Neither calculated nor measured, every value below is a machine-learned model's estimate of what the named method would find. Some random noise has been added.

Checked the ML-HSE06 neutral-state binding energy for the Sc_i defect next to the In-on-Si substitution in SiGe, ordered as zinc blende (the real alloy is random) and got 1.7 eV.
With ML-HSE06, the pair binding energy for Ge containing an extra W atom between lattice sites and the vanadium interstitial as nearest neighbours (remark: all defects neutral) is 1.5 eV.
For a complex of an interstitial Zn atom and a single La atom replacing Ge at nearest-neighbour separation in Ge, ML-HSE06 gives the complex binding energy (sum of the two neutral formation energies minus that of the neutral pair) as about 2.53 eV.
Based on ML-HSE06, the neutral-interstitial binding energy for a single Pd interstitial bound to the N3V cluster in Ge (Fd-3m) is estimated at about 1.84 eV.
The pair binding energy (neutral charge states, negative if unbound) obtained with ML-HSE06 for a single Ba atom replacing Si in the first coordination shell of a single S atom replacing Si in SiGe, ordered as zinc blende (the real alloy is random) is 1.3 eV.
As for a single B4V defect in Ge (Fd-3m) with the Co_i defect attached (remark: all defects neutral), the incremental interstitial binding energy with ML-HSE06 comes out at 2.61 eV.
Checked the ML-HSE06 neutral-interstitial binding energy for interstitial Nb attached to a single Mg3V defect in germanium and got about 2.7 eV.
